Rough figures, taken from calculations and perturbed at random

approximate HSE06 gives the nearest-neighbour pair of the C_As substitutional defect and a vacancy left by a missing Al atom in zinc-blende AlAs in F-43m (remark: C_As–v_Al can rearrange into a lower defect) a distance of the -2/-3 level below the conduction band of 0.84 eV. approximate r2SCAN predicts that aluminum migration by the interstitial mechanism in Si2N2O in Cmc21 (orthorhombic, charge +3) has a migration barrier (along [0 0 1]) of 1.54 eV. approximate r2SCAN predicts that the +3 state of interstitial Mn atoms in HfZrO4 (ordered ferroelectric, unpaired electrons: 4) has a migration energy (along [1 0 0]) of 2.34 eV. approximate HSE06 gives As substituting for Ga directly beside As at a site normally held by Ga in zinc-blende GaAs in F-43m a complex binding energy with E_F at the valence band's top of -0.83 eV. approximate HSE06 predicts that Hf on Al's site next to Zn on Al's site in α-Al2O3 has a fixed-charge binding energy for Hf_Al(0) + Zn_Al(-1) → Hf_Al–Zn_Al(-1) of 0.09 eV. approximate HSE06 gives a missing Ge atom beside substitutional P on the Si sublattice in zinc-blende SiGe in F-43m (an ordered alloy) (remark: P_Si–v_Ge(+1) can rearrange into a lower defect; P_Si–v_Ge(0) can rearrange into a lower defect; at or just beyond a band edge in HSE06) a +1/0 level relative to the VBM of -0.04 eV. approximate HSE06 predicts that Hf at a site normally held by Zr paired with one Si atom in place of a host Zr atom at nearest-neighbour distance in monoclinic ZrO2 (remark: some electrons of Hf_Zr–Si_Zr(-2) may be the host's own; some electrons of Si_Zr(-2) may be the host's own) has a binding energy associated with Hf_Zr(0) + Si_Zr(-2) → Hf_Zr–Si_Zr(-2) of 0.05 eV. approximate HSE06 predicts that a Si vacancy next to an extra, interstitial F atom in 4H-SiC (remark: v_Si–F_i can rearrange into a lower defect; v_Si can rearrange into a lower defect) has a fixed-charge binding energy (q = -1) of 3.28 eV. approximate HSE06 predicts that the B-on-C substitution immediately neighbouring interstitial H in diamond (C) has a pair binding energy (B_C(-1) + H_i(+1) → B_C–H_i(0)) of 2.64 eV. approximate HSE06 gives the O vacancy directly beside substitutional Mg on the Hf site in ferroelectric orthorhombic HfO2 a binding energy (positive if they attract) (Mg_Hf(-2) + v_O(-2) → Mg_Hf–v_O(-4)) of -0.22 eV. approximate HSE06 predicts that a nearest-neighbor pair of oxygen on the fluorine site and lanthanum on the calcium site in fluorite CaF2 has a binding energy (positive if they attract) (La_Ca(+1) + O_F(-1) → La_Ca–O_F(0)) of 1.22 eV. approximate HSE06 predicts that Be at a site normally held by Ga as a nearest neighbour of the Cd_Ga substitutional defect in wurtzite GaN (remark: the host may rearrange around Be_Ga–Cd_Ga(+1)) has a complex binding energy with E_F at the valence band's top of 0.76 eV. approximate HSE06 gives the 1NN complex of the Zr_La substitutional defect with the La vacancy in hexagonal La2O3 (remark: the host may rearrange around Zr_La–v_La(0)) a transition level for 0/-2 relative to the VBM of 1.22 eV. approximate HSE06 predicts that the W_Sn–V_Sn complex in charge state -2 in rutile SnO2 has a migration energy (along [0 0 1]) of 4.2 eV. approximate HSE06 predicts that the Ag_Zn-N_O complex in wurtzite ZnO in P63mc (remark: the host may rearrange around N_O(+3)) has a fixed-charge binding energy for Ag_Zn(0) + N_O(+3) → Ag_Zn–N_O(+3) of 1.34 eV. approximate HSE06 predicts that substitutional N on the O sublattice in bixbyite In2O3 (remark: N_O(+5) may not be converged) has a (+5/+4) level measured from the valence band maximum of -0.27 eV.